Output of a DFT surrogate for materials that may not exist (not first-principles results):

| Formula | Space group | Theory | Remark | Result |
|---|---|---|---|---|
| ThSrLi2F8 | I-4 | ML-DFT (r2SCAN) | - | valence-band hole effective mass 13.4 m₀ |
| UWAsS2 | Pca2_1 | ML-DD-r²SCANH with spin-orbit coupling | - | predicted E_g 0.43 eV |
| CoCrNb2Si2Te2 | Pmn2_1 | ML-r²SCAN, quasi-harmonic to first order | - | average linear CTE at room temperature (r2SCAN) 10.5 10⁻⁶/K |
| Cmc2_1 ZrGeTe4(010)/Im-3m W(110) | - | ML-r²SCAN+rVV10 | this method failed a lab check | work per unit area to separate the interface into two free surfaces 1.77 J/m² |